Predictions of a model fitted to DFT for possibly hypothetical materials (not simulated directly)

At the ML-r2SCAN+rVV10 level, amorphous Al46Mg30Si24 oxide (remark: a learned potential made the glass) shows a density of 2.89 g/cm³.
According to ML-r2SCAN+rVV10, (SiO₂)₀.₆₅₁(La₂O₃)₀.₁₈₃(TiO₂)₀.₁₆₆ glass (remark: a learned potential made the glass) has a density of 3.98 g/cm³.
According to ML-r2SCAN+rVV10, (Ta₂O₅)₀.₇₄(La₂O₃)₀.₂₆ glass (remark: a learned potential made the glass) has a density of 7.42 g/cm³.
According to ML-r2SCAN+rVV10, (SiO₂)₀.₇₆₅(In₂O₃)₀.₁₄₈(P₂O₅)₀.₀₈₆ glass (remark: a learned potential made the glass) has a density of 3.20 g/cm³.